We used a machine-learned model to estimate what the named method would give for every value below; these are not calculations or measurements. Some random noise has been added.

For reference, the estimated HSE06 binding energy (cost of moving the two defects far apart, all species neutral) for one vanadium atom in an interstitial position in the first coordination shell of the F_Te substitutional defect in zinc-blende ZnTe is about 1.3 eV.
Result for Fe occupying one Sr site in the first coordination shell of the P-on-Sr substitution in SrTiO3 (I4/mcm), estimated HSE06 level, neutral-pair binding energy: 0.91 eV.
Question: For the Cu_i defect taken up by a vacancy on the Si sublattice in HfSiO4, what is the defect-pair binding energy (all species neutral, positive for attraction) in estimated HSE06? Answer: about 8.6 eV.
For reference, the estimated HSE06 pair binding energy for the Sn_W substitutional defect and Ba occupying one W site in adjacent positions in the monolayer WS2 lattice (remark: all defects neutral) is about 1.15 eV.
For reference, the estimated HSE06 neutral-state binding energy for the O vacancy as a nearest neighbour of a single As atom replacing Ge in rutile GeO2 is 0.78 eV.
Based on estimated HSE06, the pair stabilization energy (energy saved by combining two neutral defects into a neutral complex) for O at an interstitial site immediately neighbouring a single Ni interstitial in zinc-blende AlAs is estimated at 1.51 eV.
For the complex binding energy (sum of the two neutral formation energies minus that of the neutral pair) of the Nb-on-Mo substitution next to N at a site normally held by S in MoS2 (P63/mmc), estimated HSE06 yields 0.38 eV.
System: a complex of an extra Pt atom between lattice sites and Te on the O sublattice at nearest-neighbour separation in GeO2 (P42/mnm); functional: estimated HSE06; pair binding strength (energy by which the neutral pair lies below its separate neutral constituents): about 0.74 eV.
With exchange and correlation described by estimated HSE06, the neutral-state binding energy for P on the O sublattice next to the Cr interstitial in anatase TiO2 is 2.9 eV.
Note on the 1NN complex of the N_i defect with the Nb_i defect in β-Ga2O3 (remark: all defects neutral): pairwise binding energy with estimated HSE06 is about 5.0 eV.
In the estimated HSE06 description of B at a site normally held by W with the Hf interstitial as its nearest neighbour in WSe2 (P63/mmc) (remark: all defects neutral), the pairwise binding energy is 4.5 eV.
If estimated HSE06 is used for wurtzite AlN containing substitutional Te on the N site and the Sb-on-N substitution as nearest neighbours (remark: all defects neutral), the resulting pairwise binding energy is 0.7 eV.
Within the estimated HSE06 approximation, the neutral-pair binding energy (positive when the pair is more stable than its separate neutral parts) for the 1NN complex of the C_O substitutional defect with the Bi_O substitutional defect in SnO (P4/nmm) takes the value 0.93 eV.
We report the estimated HSE06 binding energy for the first-neighbour pair formed by In at a site normally held by Mo and the C_Mo substitutional defect in monolayer MoS2 (remark: all defects neutral) as 1.5 eV.
For reference, the estimated HSE06 binding energy (cost of moving the two defects far apart, all species neutral) for a complex of the vanadium-on-Ti substitution and a single Se atom replacing O at nearest-neighbour separation in rutile TiO2 is 0.13 eV.
For an interstitial Zn atom directly beside a single Li interstitial in WSe2 (P63/mmc) (remark: all defects neutral), estimated HSE06 gives the defect-defect binding energy as 0.81 eV.
Estimated HSE06 predicts the neutral binding energy (referenced to the two isolated neutral defects, positive if pairing is favoured) for an extra Zn atom on the monolayer as a nearest neighbour of the Cr_W substitutional defect in monolayer WS2 to be 2.1 eV.
For the binding energy (separated minus paired, all defects neutral) of the first-neighbour pair formed by Zn at an interstitial site and a single C atom replacing O in bixbyite In2O3, estimated HSE06 yields 2.53 eV.
